Every entry in this file is a machine-learned estimate of what the listed functional would return, not a calculated or measured result. Some random noise has been added.

Based on ML-DFT-r2SCAN, the interfacial work of separation for the copper(111)-on-N-terminated tantalum nitride (10-12) (tungsten carbide type) interface carrying an amount of F equivalent to 0.50 ML (remark: not checked against measurements) is estimated at 0.02 J m-2.
With the ML-r2SCAN+rVV10 functional, the relaxed separation work for an interface holding Si at 13.7 atoms per nm² between silver(001) and Ta-terminated tantalum nitride (0001) (ε-TaN type) (remark: this method has passed no lab check, and failed one on pairs that react) works out to about 1.8 J m-2.
For the rhodium(111)/FeSi-structured cobalt monosilicide (001) interface after the addition of O at a coverage of 0.87 ML (remark: this method has passed no lab check, and failed one on pairs that react), the relaxed separation energy per unit area expected from ML-r2SCAN+rVV10 is 1.4 J m-2.
With ML-DFT-r2SCAN, the work of separation (relaxed, with the impurity staying on whichever surface gives the lower energy) for Al3Sc(111) on rock salt-structured zirconium carbide (001) with 0.85 ML of F trapped beneath the film (remark: not checked against measurements) is 0.87 J m-2.
Next is the interface between sodium(110) and rhombohedral perovskite-structured lanthanum aluminate (10-10) containing a sheet density of 4.3e14 O atoms per cm² (remark: this method failed a lab check: a work of adhesion's change between two substrates), where ML-r2SCAN+rVV10 puts the relaxed work of separation (impurity left on the energetically preferred surface) at 1.3 J m-2.
